# Approximate values from a learned model for possibly hypothetical materials (not first-principles results)

At the ML-r2SCAN meta-GGA level, the (010) surface plane of BeGeP₂ (space group Pna2₁, no. 33) shows an ionization potential of 5.52 eV.

At the ML-r2SCAN meta-GGA level, GaN (0001̄) covered by LaSi shows an interface energy of 0.44 J/m².

At the ML-r2SCAN with HSE06 band edges level, Ge (100) covered by YZn (remark: this method failed a lab check) shows an electron barrier of 0.27 eV.

According to ML-r2SCAN+U, TiMn₇Mg₄Sr₄O₂₄ (space group Cm, no. 8) has a mean electron mass of 1.75 electron masses.

According to ML-r2SCAN+rVV10 with HSE06 band edges, Pbam Bi₂Al₄O₉ (100) covered by P6₃/mmc Er (0001) (remark: this method failed a lab check; 4f levels left out) has an electron barrier of 0.54 eV.

At the ML-r2SCAN meta-GGA level, a neutral Ga vacancy in Al3In2Ga3P8 (space group P1) (Ga-rich) shows a defect formation energy of 4.72 eV.

According to ML-r2SCAN+rVV10, bilayer ZrRuTe4 (remark: this method failed a lab check) has a work of separation of 0.362 J/m².

At the ML-r2SCAN and HSE06 level, AgCeSe₂ (space group I4₁md, no. 109) shows a static permittivity of 21.6.

According to ML-r2SCAN+rVV10 with HSE06 band edges, TiN(001) on Zr-ended CaZrO3(010) (orthorhombic perovskite structure) has an electron barrier of 1.41 eV.

At the ML-HSE06 hybrid DFT level, the (031) surface of MgHgPtO4 (space group Imma) (from the bulk band edges) shows an ionization potential of 6.42 eV.

According to ML-r2SCAN meta-GGA, an isolated Sn solute atom in face-centered cubic platinum has a heat of solution from its element of -1.45 eV.

At the ML-HSE06 with spin–orbit coupling level, the AlAs₁₋ₓSbₓ (x = 0.6875)–ZnSe₁₋ₓTeₓ (x = 0.1875) heterointerface, (001) orientation, at the in-plane lattice constant of ZnTe (remark: this method failed a lab check) shows a hole barrier from the first layer into the second of 0.61 eV.